Estimates, from a fitted model

Columns: ML-estimated lattice constant c [ångströms]; ML-estimated average volume per atom [Å³]
Al0.96Mn0.04N (P63mc) is 5.99 10.5
Sm2Ta15.08Co1.92 (R-3m) is 10.31 18.7
Al4Sn3O12 (R-3) is 10.02 10.2
Rb2NaN (P63/mmc) is 10.71 32
SrBi2Zn (#139) is 16.29 30
Ca3Al7Ni2 (#166) is 15.24 18.9
Na2Ge(AsS3)2 (P-3) is 10.14 23
Li0.8K3.2AlNi3O8 (R-3m) is 18.06 13.0